ML-DFT (r2SCAN) gives the a-SiO2/a-HfO2 interface with Ga–Y oxide interlayer (cation ratio 75:25) (remark: a learned potential made the glass; this method failed a lab check; the HfO2 is largely crystalline) a threshold shift of -0.034 V.
ML-r²SCAN with HSE06 band edges predicts that P on the Al site (P_Al) in GaAl2P3 in Cc, no. 9 (remark: further charges may be stable) has a transition level above valence band (0/-1) of 2.19 eV.